Estimates, from a fitted model

Columns: ML-estimated band gap E_g [electron volts]; ML-estimated thermal conductivity λ [W/(m K)]; ML-estimated volume per atom [Å³]; ML-estimated Debye temperature [K]
Ga1.9Al0.1O3: 5.06, 8.0, 10.43, 570
B2Pb6W0.08Mo0.92O12: 2.89, 0.87, 15.73, 210
NaS3Ta: 1.33, 1.13, 21.2, 240
I3Bi6CoS6Cl5: 1.34, 0.58, 27.4, 160
P-6m2 CFMgNaO3: 7.18, 3.04, 11.03, 540
Cs2ZnGe3S7.76Se0.24: 3.18, 0.83, 27.7, 200
MoSe1.82S0.1568Al0.0032: 1.53, 19.0, 19.90, 260
Pr0.9Sm0.1N: 1.27, 2.37, 17.21, 390
Sr8Li1.7Tl0.3B22H2O43: 5.89, 2.05, 10.97, 430
HfO3Tl2: 2.54, 1.88, 17.95, 190
CuIn0.98Al0.02Se2: 1.03, 4.17, 24.2, 220
P-3m1 Ba1.752Zr0.06H2.618Br: 2.64, 1.81, 22.2, 220
CeSe3Tm: 1.10, 0.96, 25.9, 230
Cu2HfNa2O4: 2.80, 2.01, 13.92, 350
Cs0.9Ag0.1GaSe2: 2.30, 0.65, 32.1, 150
F2: 6.13, 2.33, 15.15, 160